Machine-learning estimates, not calculations

formula; symmetry; system; method; result
wurtzite GaN; P63mc; Mn on the Ga sublattice and a single Ni atom replacing Ga side by side; estimated HSE06; binding energy (positive if they attract) (Mn_Ga(0) + Ni_Ga(0) → Mn_Ga–Ni_Ga(0)) 0.56 eV
romarchite (SnO); -; N at an O site next to Si replacing an O atom; estimated HSE06; binding energy (positive if they attract) (N_O(-1) + Si_O(+4) + h⁺ → N_O–Si_O(+4)) 2.02 eV
cubic BN; -; Cl on the N sublattice as a nearest neighbour of Sn substituting for B; ML-predicted HSE06; Fermi-level-dependent binding energy at mid-gap -1.97 eV
monoclinic HfO2; -; single Mo atom replacing Hf adjacent to Si on the Hf sublattice; estimated HSE06; binding energy for E_F pinned at the conduction band's bottom -0.6 eV
monoclinic Ga2O3; -; interstitial gallium beside a lithium atom occupying a gallium site; surrogate HSE06; E_B (neutral) 8.34 eV
c-Si; -; Zn substituting for Si next to one In atom in place of a host Si atom; ML-predicted HSE06; binding energy when E_F lies at the conduction band's bottom -0.25 eV
hexagonal La2O3; -; Si on La's site next to Si on La's site; surrogate HSE06; binding energy (positive if they attract) (between neutral defects) 0.96 eV
wurtzite BeO; -; complex of substitutional La on the Be sublattice and substitutional Ta on the Be sublattice; surrogate HSE06; energy lowering upon pairing, La_Be(+1) + Ta_Be(+2) → La_Be–Ta_Be(+3) -0.94 eV
rhombohedral LaAlO3; R-3c; V_O vacancy beside a Ba_Al substitution; surrogate HSE06; energy gain upon Ba_Al(+1) + v_O(+2) → Ba_Al–v_O(+3) 1.43 eV
α-quartz SiO2; P3221; Ga_Si substitution next to interstitial H; ML-HSE06; binding energy (positive if they attract) (Ga_Si(-1) + H_i(-1) → Ga_Si–H_i(-2)) -0.81 eV
zinc-blende GaP; F-43m; Sc_Ga-C_i complex; surrogate HSE06; neutral complex dissociation energy 0.45 eV
SiGe, ordered as zinc blende (the real alloy is random); -; complex of a Be_Si substitution and a Cr atom occupying a Si site; ML-HSE06; defect-pair binding energy for Be_Si(-2) + Cr_Si(0) → Be_Si–Cr_Si(-2) 0.07 eV
ZB GaAs; -; substitutional S on the As site in the first coordination shell of Ca substituting for Ga; ML-predicted HSE06; complex binding energy with E_F at the conduction band's bottom 0.82 eV
rutile TiO2; P42/mnm; carbon in place of one oxygen atom paired with an extra, interstitial sodium atom; surrogate HSE06; binding energy of the +5 complex 0.01 eV
alpha-Al2O3; R-3c; Hf_Al-C_i complex; ML-estimated HSE06; neutral complex dissociation energy 3.34 eV
4H-SiC; -; Co on Si's site next to Mg on Si's site; ML-predicted HSE06; binding energy (positive if they attract) (Co_Si(0) + Mg_Si(-1) → Co_Si–Mg_Si(-1)) 0.86 eV
zinc-blende InP; F-43m; interstitial Fe paired with Na on the In sublattice at nearest-neighbour distance; surrogate HSE06; complex binding energy with E_F at mid-gap 1.23 eV
diamond; -; N on C's site next to interstitial Cr; estimated HSE06; binding energy at E_F = mid-gap 2.3 eV
2H-AlN; -; single C atom replacing N adjacent to one W atom in place of a host Al atom; ML-estimated HSE06; fixed-charge binding energy for C_N(-1) + W_Al(+2) → C_N–W_Al(+1) 2.24 eV
monoclinic ZrO2; P21/c; complex of Ba in place of one Zr atom and Ta on the Zr site; ML-predicted HSE06; fixed-charge binding energy (q = +1) 0.22 eV
rutile SnO2; P42/mnm; Co interstitial paired with substitutional Fe on the Sn site at nearest-neighbour distance; ML-HSE06; association energy for Fe_Sn(0) + Co_i(+1) → Fe_Sn–Co_i(+1) 0.35 eV